# Surrogate-model predictions for real and hypothetical materials

* amorphous Ge13S11Te76: ML-r2SCAN+rVV10 (remark: a learned potential made the glass) formation energy 0.06 eV/atom
* As0.4Sb0.21Se0.39 glass: ML-r2SCAN+rVV10 (remark: a learned potential made the glass) formation energy -0.02 eV/atom
* In0.51Sn0.26Ge0.17Zn0.06O1.685 glass: ML-r2SCAN+rVV10 (remark: a learned potential made the glass) formation energy -1.76 eV/atom
* SiAlOxNy glass (Si:Al = 79:21, O:N = 50:50): ML-r2SCAN+rVV10 (remark: a learned potential made the glass) formation energy -1.97 eV/atom
* amorphous S59Si27Sn14 oxide: ML-r2SCAN+rVV10 (remark: a learned potential made the glass) formation energy -2.04 eV/atom
* amorphous Fe78Mg13C9: ML-r²SCAN (remark: a learned potential made the glass) formation energy 0.16 eV/atom
* amorphous Ga34Sn26Zn23In17 oxide: ML-r2SCAN+rVV10 (remark: a learned potential made the glass) formation energy -1.81 eV/atom
* Hf0.47Si0.26Al0.13Zr0.14O1.935 glass: ML-r2SCAN+rVV10 (remark: a learned potential made the glass) formation energy -3.44 eV/atom
* ZrBOxNy glass (Zr:B = 59:41, O:N = 29:71): ML-r2SCAN+rVV10 (remark: a learned potential made the glass) formation energy -1.91 eV/atom
* amorphous Si36Ge9In17Te38: ML-r2SCAN+rVV10 (remark: a learned potential made the glass) formation energy 0.00 eV/atom
* Ga0.37As0.26Se0.14S0.23 glass: ML-r2SCAN+rVV10 (remark: a learned potential made the glass) formation energy -0.43 eV/atom
* Sb0.42Se0.34S0.24 glass: ML-r2SCAN+rVV10 (remark: a learned potential made the glass) formation energy -0.19 eV/atom
* amorphous Si80Ti11Al9 oxide: ML-r2SCAN+rVV10 (remark: a learned potential made the glass) formation energy -3.01 eV/atom
* Al0.92B0.08 glass: ML-r²SCAN (remark: a learned potential made the glass) formation energy 0.06 eV/atom
* Ti0.21Sb0.49Se0.3 glass: ML-r2SCAN+rVV10 (remark: a learned potential made the glass) formation energy -0.34 eV/atom
* Sn0.61Ge0.21W0.18O2.18 glass: ML-r2SCAN+rVV10 (remark: a learned potential made the glass) formation energy -1.80 eV/atom
* LaGeOxNy glass (La:Ge = 80:20, O:N = 72:28): ML-r2SCAN+rVV10 (remark: a learned potential made the glass) formation energy -2.76 eV/atom
* Ge0.54Te0.17Se0.14S0.15 glass: ML-r2SCAN+rVV10 (remark: a learned potential made the glass) formation energy -0.03 eV/atom
* Si0.67C0.24O0.09 glass (density 2.555 g/cm³): ML-r2SCAN+rVV10 (remark: a learned potential made the glass) formation energy -0.14 eV/atom
* Nb0.15Sb0.23Se0.31S0.31 glass: ML-r2SCAN+rVV10 (remark: a learned potential made the glass) formation energy -0.40 eV/atom
* amorphous Zr48Ir47Ta5: ML-r²SCAN (remark: a learned potential made the glass) formation energy -0.71 eV/atom
* SiCaPOxNy glass (Si:Ca:P = 78:14:8, O:N = 89:11): ML-r2SCAN+rVV10 (remark: a learned potential made the glass) formation energy -2.74 eV/atom
* amorphous Nb70S18Si12 oxide: ML-r2SCAN+rVV10 (remark: a learned potential made the glass) formation energy -2.67 eV/atom
* HfSnAlOxNy glass (Hf:Sn:Al = 62:20:18, O:N = 89:11): ML-r2SCAN+rVV10 (remark: a learned potential made the glass) formation energy -3.02 eV/atom